Estimates from a network trained on simulations for materials that may not exist (not calculations).

AlTlSb2 (P-4m2, No. 115), Tl vacancy defect (VTl), in the growth environment that most promotes this defect | ML-r2SCAN with HSE06 band edges (remark: further charges may be stable) | formation energy with Fermi level in mid gap 1.43 eV
GaSb/In0.875Al0.125As0.5Sb0.5 heterostructure on a (001) InP substrate | ML-HSE06 + SOC (remark: this method failed a lab check) | hole barrier from the first layer into the second 0.23 eV
WAlLa2N5 (P1, No. 1) | ML-r2SCAN meta-GGA | shear modulus 59 GPa
amorphous 67.9Sc2O3–15.6B2O3–16.5SiO2 (mol%) | ML-r2SCAN with HSE06's shift (remark: a learned potential made the glass; this method failed a lab check) | estimated Tauc gap 5.64 eV
amorphous Si56Sb10In5Se29 | an ML model of a learned potential | density 3.95 g/cm³
ordered BaTa2Se1.5S2.5 (P1, No. 1) | ML-r2SCAN+rVV10 | hole mass 0.88 m_e
SnCd2Se4 (I-4, No. 82) | ML-r2SCAN meta-GGA | mean lattice thermal conductivity with one isotope of each element at 300 K by the Boltzmann equation in r2SCAN 3.3 W/(m K)
K0.5Na0.5TaO3/Ba0.5Pb0.5HfO3 on La0.5Bi0.5Al0.5Sc0.5O3(001) | an ML model of a dielectric-dependent hybrid + SOC (remark: this method failed a lab check) | electron barrier from the first layer into the second 0.73 eV